Surrogate-model predictions

* cubic ZrO2(110) with a cubic Fe(111) overlayer: ML-estimated r2SCAN+rVV10 (remark: this method failed a lab check: work of separation) work of separation 2.09 J/m²
* orthorhombic SrSnO3(010) with a ReO3-type UO3(100) overlayer: ML-estimated r2SCAN+rVV10 work of separation 1.31 J/m²
* P6222 TaGe2(10-10) on I-42d CuAlSe2(101): ML-estimated r2SCAN+rVV10 (remark: this method failed a lab check: work of separation) work of separation 1.35 J/m²
* α-NaFeO2-type KBiS2(11-20) with a full-Heusler Co2MnAl(111) overlayer: ML-estimated r2SCAN+rVV10 (remark: this method failed a lab check: work of separation) work of separation 1.96 J/m²
* cubic ScPd3(111) with a tetragonal Ti5Si4(001) overlayer: ML-estimated r2SCAN+rVV10 work of separation 3.31 J/m²
* hexagonal Dy(10-11) with a body-centered cubic Mo(110) overlayer: ML-estimated r2SCAN+rVV10 work of separation 3.36 J/m²
* CsCl-type ErMg(110) with a cubic AuZn(111) overlayer: ML-estimated r2SCAN+rVV10 work of separation 2.98 J/m²
* Pnma SrNbO3(100) on P63mc ZnO(11-20): ML-estimated r2SCAN+rVV10 (remark: this method failed a lab check: work of separation) work of separation 2 J/m²
* hexagonal Nb3Se4(10-10) with a hexagonal Nb5N6(10-10) overlayer: ML-estimated r2SCAN+rVV10 work of separation 2 J/m²
* orthorhombic SrZnO2(001) with a cubic MgAl2O4(111) overlayer: ML-estimated r2SCAN+rVV10 work of separation 2.36 J/m²
* P-3m1 Ag2F(10-10) on Fd-3m Fe3O4(110): ML-estimated r2SCAN+rVV10 work of separation 1.65 J/m²
* tetragonal Sr2TiO4(001) with a hexagonal MgTe(11-20) overlayer: ML-estimated r2SCAN+rVV10 work of separation 0.73 J/m²
* rhombohedral Ba3Nb2O8(01-12) with an orthorhombic GdScO3(001) overlayer: ML-estimated r2SCAN+rVV10 work of separation 1.55 J/m²
* cubic CsAu(100) with a cubic LaS(100) overlayer: ML-estimated r2SCAN+rVV10 (remark: this method failed a lab check: work of separation) work of separation 0.65 J/m²
* double perovskite Ca3WO6(001) with an orthorhombic PtSi(100) overlayer: ML-estimated r2SCAN+rVV10 (remark: this method failed a lab check: work of separation) work of separation 2.1 J/m²
* P4/mmm NbRu(111) on F-43m ZnS(100): ML-estimated r2SCAN+rVV10 (remark: this method failed a lab check: work of separation) work of separation 2.52 J/m²
* cubic TaIr3(111) with a rhombohedral LiPb(01-12) overlayer: ML-estimated r2SCAN+rVV10 work of separation 2.52 J/m²
* R-3m RbSmS2(0001) on F-43m InP(111)B: ML-estimated r2SCAN+rVV10 work of separation 0.64 J/m²
* trigonal Ag2F(10-10) with a hexagonal YSi2(10-10) overlayer: ML-estimated r2SCAN+rVV10 work of separation 1.97 J/m²
* orthorhombic BaZnOS(110) with a cubic Mo3Ga(111) overlayer: ML-estimated r2SCAN+rVV10 (remark: this method failed a lab check: work of separation) work of separation 2.79 J/m²
* tetragonal TaTe4(100) with a δ-TaNi3(010) overlayer: ML-estimated r2SCAN+rVV10 work of separation 2.29 J/m²
* cubic LuS(100) with a TiSi2(010) (Cmcm) overlayer: ML-estimated r2SCAN+rVV10 work of separation 2.06 J/m²
* Cr(110) bonded to B-terminated MoB2(0001) (rhombohedral MoB2 structure): ML-estimated r2SCAN+rVV10 (remark: this method has passed no lab check, and failed one on pairs that react) work of separation 4.84 J/m²
* tetragonal BaHfN2(001) with a cubic ScS(100) overlayer: ML-estimated r2SCAN+rVV10 (remark: this method failed a lab check: work of separation) work of separation 0.53 J/m²
* Al(001) on Ni2B(101) (CuAl2 structure): ML-estimated r2SCAN+rVV10 (remark: this method has passed no lab check, and failed one on pairs that react) work of separation 4.04 J/m²
* tetragonal AgGaS2(103) with an orthorhombic BiNbO4(010) overlayer: ML-estimated r2SCAN+rVV10 work of separation 0.35 J/m²
* tetragonal Ta2Se(001) with a hexagonal AuSn(10-10) overlayer: ML-estimated r2SCAN+rVV10 work of separation 0.58 J/m²
* tetragonal Ti5Si4(001) with a cubic MgPd(100) overlayer: ML-estimated r2SCAN+rVV10 work of separation 3.71 J/m²
* orthorhombic Ta5B6(010) with a face-centered cubic Al(110) overlayer: ML-estimated r2SCAN+rVV10 work of separation 3.24 J/m²
* Pb(111) bonded to Ti-terminated Ti2SnC(0001) (211 MAX structure): ML-estimated r2SCAN+rVV10 (remark: this method has passed no lab check, and failed one on pairs that react) work of separation 2.62 J/m²
* Y(0001) bonded to MoO2(010) (tugarinovite structure): ML-estimated r2SCAN+rVV10 (remark: this method has passed no lab check, and failed one on pairs that react) work of separation 3.68 J/m²
* P63/mmc Sr(10-11) on C2/c GdNbO4(22-1): ML-estimated r2SCAN+rVV10 (remark: this method failed a lab check: work of separation) work of separation 1.61 J/m²